monoclinic niobium diantimonide (20-1)/fcc gold (100)
functional: ML-r²SCAN+rVV10
remark: this method failed a lab check
ideal work of separation: 1.83 J/m^2

Li5VO(PO4)2 (space group Pbam)
functional: ML-HSE06 hybrid DFT
estimated Eg: 3.21 eV

barium fluoride (BaF2) (space group Pnma, orthorhombic)
functional: ML-r2SCAN meta-GGA
remark: without LO-TO splitting
highest-frequency Γ mode without LO–TO splitting: 325 cm^-1

potassium zinc barium sulfide (K8Zn11BaS16) (space group Ama2, orthorhombic)
functional: ML-r2SCAN meta-GGA
estimated Eg: 2.80 eV